Within ML-r2SCAN meta-GGA, the Hf3N12ReTi8 (001) surface (C2/m) is found to have a surface energy of 1.5 J/m2.

the InLiS2 (211) surface (I-42d) was studied in ML-r2SCAN+rVV10, where its surface energy equals 0.8 J/m2.

Within ML-r2SCAN meta-GGA, the Eu2Mn3O8 (001) surface (C2/m) is found to have a surface energy of 1.0 J/m2.

Within ML-r2SCAN meta-GGA, the (221) surface of Y4N2S (C2/m) is found to have a surface energy of 1.0 J/m2.